Approximate values: calculated results with some random noise added.

For the W_sep of P213 CoSi(110) on I4/m Nb5Se4(100), approximate r2SCAN+rVV10 yields 1.01 J/m².
Going by approximate r2SCAN+rVV10, the W_sep for tetragonal BaMoO₄ (001)/tetragonal Cu₂WS₄ (001) should be 0.72 J/m².
For a system consisting of R-3m NaRhO2(10-11) on Cc Ga2S3(010), the approximate r2SCAN+rVV10 W_sep is about 1.09 J/m².
Note on hexagonal Cr₂AlC (0001)/trigonal CaMg₂Sb₂ (0001) (remark: this method failed a lab check: work of separation): W_sep with approximate r2SCAN+rVV10 is 2.7 J/m².
The approximate r2SCAN+rVV10 value of the W_sep for orthorhombic CrB (010)/cubic FeNi₃ (110) is 4.73 J/m².
At the approximate r2SCAN+rVV10 level, the W_sep for tetragonal MnAl (001)/cubic TiPtSn (100) (remark: this method failed a lab check: work of separation) is 2.80 J/m².
Turning to hexagonal GaN (11-20)/tetragonal SnO (001), the approximate r2SCAN+rVV10 W_sep amounts to about 0.64 J/m².
In the case of Cmc21 WP2(010) on R-3c Ni3C(01-12), the W_sep from approximate r2SCAN+rVV10 is 3.22 J/m².
When monoclinic ScTaO₄ (110)/cubic PbSe (110) is treated with approximate r2SCAN+rVV10, the W_sep is 0.20 J/m².
Approximate r2SCAN+rVV10 puts the W_sep for tetragonal SnO₂ (100)/tetragonal PdS (101) at 1.0 J/m².
What does approximate r2SCAN+rVV10 give for the W_sep of I41/a CaMoO4(101) on Pnnm OsAs2(001)? about 0.9 J/m².
In this work, the W_sep for Nb(110) on HfSiO4(100) (zircon structure) (remark: this method failed its lab check) at the approximate r2SCAN+rVV10 level is 1.26 J/m².
The approximate r2SCAN+rVV10 value of the W_sep for cubic YZn (110)/cubic Mg₃NF₃ (100) (remark: this method failed a lab check: work of separation) is about 1.17 J/m².
When monoclinic Cu₂SnS₃ (010)/rhombohedral LaAlO₃ (10-14) is treated with approximate r2SCAN+rVV10, the W_sep is 1.81 J/m².
With approximate r2SCAN+rVV10, the W_sep for rhombohedral GaBO₃ (10-11)/cubic GeTe (100) is 0.46 J/m².
With the approximate r2SCAN+rVV10 functional, the W_sep for orthorhombic Ag₃PS₄ (010)/trigonal Tm₂O₂S (0001) works out to about 0.41 J/m².
In this work, the W_sep for cubic SrN₂O₆ (100)/orthorhombic InPO₄ (011) at the approximate r2SCAN+rVV10 level is about 0.7 J/m².
The approximate r2SCAN+rVV10 result for the W_sep of trigonal Ag₂F (10-10)/tetragonal Zr₂Si (001) is about 3.23 J/m².
